Surrogate-model predictions

Crystal; Symmetry; System; Method; E_bind (positive = bound) for neutral defects [eV]
diamond cubic Si; Fd-3m; P on Si's site next to interstitial Li; ML-HSE06; -0.01